Surrogate-model predictions

Task: estimate the estimated r²SCAN+rVV10 result for P4/mbm Nb3Si2(100) on Pm-3m TiTc(100).
Answer: work of separation per unit area 5.56 J/m2

Q: What does estimated r²SCAN+rVV10 give for Al(001) on CaMoO4(001) (scheelite structure) (remark: this method failed a lab check: a work of adhesion's change between two substrates)?
A: The interface separation energy is 0.92 J/m2.

Q: What does estimated r²SCAN+rVV10 give for Nb3Pt(100) (Pm-3n) on Ni2Ge(100) (Pnma)?
A: The work of separation per unit area is 3.94 J/m2.

Q: What does estimated r²SCAN+rVV10 give for PtIn2(111) (Fm-3m) on Co2FeAl(110) (Fm-3m)?
A: The work of separation per unit area is 2.2 J/m2.

Task: estimate the estimated r²SCAN+rVV10 result for HfB2(10-11) (P6/mmm) on PbF4(001) (I4/mmm) (remark: this method failed a lab check: work of separation).
Answer: work of separation per unit area 4.09 J/m2

Q: What does estimated r²SCAN+rVV10 give for Fm-3m Ir(110) on Fm-3m CaO(100) (remark: this method failed a lab check: work of separation)?
A: The work of separation per unit area is 1.22 J/m2.

Q: What does estimated r²SCAN+rVV10 give for Ti2GaN(0001) (P63/mmc) on RuP2(010) (Pnnm) (remark: this method failed a lab check: work of separation)?
A: The work of separation per unit area is 5.38 J/m2.

Q: What does estimated r²SCAN+rVV10 give for Mo3B2(201) (P4/mbm) on ThOTe(001) (P4/nmm) (remark: this method failed a lab check: work of separation)?
A: The work of separation per unit area is 0.92 J/m2.